A fitted model's guesses for known or invented materials (not calculations).

Rh(111)/OsO₂(110) stack / ML-r²SCAN+rVV10 (remark: this method failed a lab check) / interface separation energy 2.38 J m-2
Co1 Ir2 Zn3(221) slab (space group Cmmm) / ML-RPBE / DFT (RPBE) adsorption energy for H* -0.59 eV
Eu7 Mn7 O21 Pd1 Ti1 (space group P1) / ML-r²SCAN+U / Drude plasma frequency 0.63 eV
Hf2 N2 O1(01-12) slab (space group P-3m1), from the bulk band edges / ML-DFT-r2SCAN / ionization potential (IP) 4.67 eV
Cu3VS4 (space group Pmn21), S on V's site / ML-DFT-HSE06 (remark: further charges may be stable) / transition level ε(0/-) measured from the VBM 0.79 eV
Be4 Ga2 Hg1 Se6 Te1 (space group P-1) / ML-DFT-r2SCAN / effective mass (holes) 0.74 m0
Cu2 Mg1 S4 Se1 (space group I-42m), Cu monovacancy (VCu) / ML-r²SCAN with HSE06 band edges (remark: further charges may be stable) / transition level ε(0/-) measured from the VBM 0.10 eV
tetragonal AgGaS₂(101)/cubic Cu₃VS₄(110) heterointerface / ML-r²SCAN+rVV10 with HSE06 band edges / VBO (AgGaS₂ − Cu₃VS₄) -0.49 eV
β-Al₁.₅Ga₀.₅O₃/β-AlIn₀.₅Ga₀.₅O₃ interface (substrate: β-AlIn₀.₂₅Ga₀.₇₅O₃(−201)) / an ML model of a dielectric-dependent hybrid + spin-orbit coupling (remark: this method failed a lab check) / CBO (β-AlIn₀.₅Ga₀.₅O₃ − β-Al₁.₅Ga₀.₅O₃) -0.95 eV
Ca3YIn8 (space group P3m1) / ML-DFT-r2SCAN / ΔH_f -0.50 eV per atom
La2 Mn2 Ni2 O9 (space group C2/m) / ML-r²SCAN+U (remark: without LO-TO splitting) / highest optical phonon frequency at Γ 689 1/cm
F1 H1 Li6 Na6 Sr2 (space group P-6) / ML-DFT-r2SCAN / elastic shear modulus 4.9 GPa